β-Al1.25In0.25Ga0.5O3/β-(Al0.375Ga0.625)2O3, strained to β-AlIn0.25Ga0.75O3 (−201) | an ML model of a dielectric-dependent hybrid+SOC (remark: this method failed a lab check) | hole barrier from the first layer into the second 0.0 eV
β-Al0.5In0.25Ga1.25O3/β-Al0.75In0.25GaO3, strained to β-Al1.25Ga0.75O3 (010) | an ML model of a dielectric-dependent hybrid+SOC (remark: this method failed a lab check) | hole barrier from the first layer into the second 0.1 eV
Ba0.5Pb0.5TiO3/SrHf0.25Ti0.75O3, strained to NdScO3 (001) | an ML model of a dielectric-dependent hybrid+SOC (remark: this method failed a lab check) | hole barrier from the first layer into the second 0.8 eV
PbHf0.75Sn0.25O3/CaZr0.75Sn0.25O3, strained to NaTaO3 (001) | an ML model of a dielectric-dependent hybrid+SOC (remark: this method failed a lab check) | hole barrier from the first layer into the second 1.2 eV